Calculated results with some random noise added

Hf-site Ca adjacent to O-site C in monoclinic hafnium oxide (space group P21/c, no. 14) was studied in approximate HSE (remark: the host may rearrange around C_O–Ca_Hf(+4); the host may rearrange around C_O(+6); C_O(+6) may not be converged), where its binding energy E_b for C_O (q = +6) + Ca_Hf (q = -2) -> (C_O–Ca_Hf) (q = +4) (isolated defects minus complex) equals 3.61 eV.